Neural-network predictions.

According to ML-r2SCAN+D3, amorphous germanium-silicon-tellurium-selenium (17 at.% Ge, 25 at.% Si, 38 at.% Te and 20 at.% Se) (remark: a learned potential made the glass) has a predicted electronic band gap ignoring tail states of 1.39 eV. At the ML model of a dielectric-dependent hybrid + spin-orbit coupling level, PbZrO3/KTa0.5Nb0.5O3 on Ba0.5Sr0.5Zr0.25Sn0.75O3(001) (remark: this method failed a lab check) shows a conduction band offset of the second layer with respect to the first layer of -1.03 eV. At the ML-r2SCAN+rVV10 level, InSi2Sb in No. 82 (remark: without LO-TO splitting) shows a highest Γ-point phonon frequency of 410 cm^-1. At the ML-r2SCAN with HSE06 band edges level, FeGe on H-terminated diamond(110) (remark: this method failed a lab check) shows an Ec − EF at the interface of 4.91 eV. According to ML-r2SCAN, a-Hf-Zn-Zr-O (cation ratio Hf:Zn:Zr = 55:27:18) (remark: a learned potential made the glass) has a static relative permittivity of 19.4. According to ML-r2SCAN, amorphous strontium-nitrogen-hydrogen (54 at.% Sr, 22 at.% N and 24 at.% H, density 2.160 g/cm³) (remark: a learned potential made the glass) has a static relative permittivity of 13.9. At the ML-r2SCAN+rVV10 level, the K2YPuTe4(10-1) surface in No. 10 shows a surface energy of 0.41 J m⁻². At the ML-r2SCAN+rVV10 level, a-Al-Ge-Ti-O (cation ratio Al:Ge:Ti = 73:16:11) (remark: a learned potential made the glass) shows an energy of formation from the elements of -2.97 eV atom⁻¹. At the ML-HSE06 level, Ti_i in Cu2TiS3 in No. 12 (remark: further charges may be stable) shows a (+1/0) charge transition level above the VBM of 0.90 eV. According to an ML model of a dielectric-dependent hybrid + spin-orbit coupling, β-Al0.5In0.25Ga1.25O3/β-AlIn0.25Ga0.75O3 on β-In0.25Ga1.75O3(010) (remark: this method failed a lab check) has a conduction band offset of the second layer with respect to the first layer of 0.38 eV. According to ML-r2SCAN, neutral V_Rh in NbRhTe5 in No. 63 (Rh-rich) has a ΔEf of 2.40 eV. According to ML-r2SCAN, Sb2PdScO6 in No. 12 has a valence-band hole effective mass of 3.10 m_0. According to ML-HSE06 + spin-orbit coupling, an In0.0625Al0.75Ga0.1875As/Al0.6875Ga0.3125As0.4375P0.5625 heterostructure on GaAs(001) (remark: this method failed a lab check) has a valence band offset of the first layer with respect to the second layer of 0.18 eV. According to ML-r2SCAN, neutral V_Sr in Ag2SrGeS4 in No. 31 (Sr-rich) has a ΔEf of 6.02 eV. According to ML-r2SCAN+rVV10, P6322 Ni3N(0001) on Pm-3m ScAl3(100) (remark: this method failed a lab check) has a work per unit area to separate the interface into two free surfaces of 4.34 J m⁻². According to ML-r2SCAN+rVV10, amorphous La69Ti15Al9Ta7 oxide (remark: a learned potential made the glass) has a density ρ of 5.97 g/cm3. According to ML-r2SCAN, Nb3V3Cu in No. 225 has a ρ(300 K) of 88 uOhm cm. At the ML model of the study of adsorption in HSE06+D4 (starting from r2SCAN's structures) level, the V3Si4GeP(10-10) surface in No. 146 shows an energy of adsorption of NH3 from the D4-corrected HSE06 hybrid functional of -1.20 eV. At the ML-r2SCAN+rVV10 level, Ag2MgCl5 in No. 225 shows a predicted band-gap energy of 0.00 eV. At the ML-HSE06 level, V_O in K2YNpO6 in No. 225 (remark: further charges may be stable) shows a (0/-1) charge transition level above the VBM of 2.78 eV. At the ML-r2SCAN+rVV10 with HSE06 band edges level, a vanadium substitutional on Ga in NaGaSe2 in No. 122 (remark: further charges may be stable) shows a (0/-1) charge transition level above the VBM of 2.50 eV. According to ML-r2SCAN, amorphous SiO2/HfO2 with an oxide layer of Rb, at 10.9×10¹⁴ cations/cm² (remark: a learned potential made the glass; this method failed a lab check; the HfO2 is largely crystalline) has a ΔVt of -2.192 V. According to ML-HSE06 + spin-orbit coupling, an InxGa1−xAs (x = 0.25)/Al0.25Ga0.75As0.5625Sb0.4375 heterostructure on InP(001) (remark: this method failed a lab check) has a valence band offset of the first layer with respect to the second layer of -0.15 eV. At the ML-r2SCAN+rVV10 level, Zn(0001) on top of ZnO(11−20) (wurtzite type) (remark: this method failed a lab check) shows a reversible work per unit area to separate the interface into two free surfaces of 0.95 J m⁻².